Machine-learning estimates, not calculations

Within estimated r2SCAN+rVV10, P-3m1 CaCd2P2(0001) on Pna21 MgSiN2(010) is found to have a separation work of 0.95 J m⁻².

the zinc-blende AlSb(110)/cubic MgRh2O4(110) interface was studied in estimated r2SCAN+rVV10, where its separation work equals 2.39 J m⁻².

Within estimated r2SCAN+rVV10, I4/mmm Gd2BiO2(101) on P-3m1 Co2AlSi2(0001) is found to have a separation work of 1.43 J m⁻².

Within estimated r2SCAN+rVV10, I4/mmm Hf3Te2(001) on R-3m Bi2Te2Se(0001) (remark: this method failed a lab check: work of separation) is found to have a separation work of 0.32 J m⁻².

P63/mmc Tm(0001) on P63/mmc SrCuAs(10-10) was studied in estimated r2SCAN+rVV10 (remark: this method failed a lab check: work of separation), where its separation work equals 2.06 J m⁻².

P-6m2 WN(10-10) on Pnma PtGe(001) was studied in estimated r2SCAN+rVV10, where its separation work equals 1.17 J m⁻².

Within estimated r2SCAN+rVV10, the cubic ZrMo2(111)/trigonal Ta2C(0001) interface is found to have a separation work of 6.31 J m⁻².

Pm-3n W(100) on Pnna GeAsSe(001) was studied in estimated r2SCAN+rVV10 (remark: this method failed a lab check: work of separation), where its separation work equals 2.64 J m⁻².

P4/mmm BaNb4O6(001) on Fm-3m NdSe(100) was studied in estimated r2SCAN+rVV10, where its separation work equals 2.17 J m⁻².

Pm-3m TbZn(110) on Cmc21 Ge2ON2(110) was studied in estimated r2SCAN+rVV10 (remark: this method failed a lab check: work of separation), where its separation work equals 2.97 J m⁻².

Within estimated r2SCAN+rVV10, I4/mmm TiAl3(101) on Pm-3m Cu3Au(111) is found to have a separation work of 3.26 J m⁻².

a Ga(010) coating on rutile-structured ZnF2(110) was studied in estimated r2SCAN+rVV10 (remark: this method failed a lab check: a work of adhesion's change between two substrates), where its ideal work of separation (W_sep) equals 0.64 J m⁻².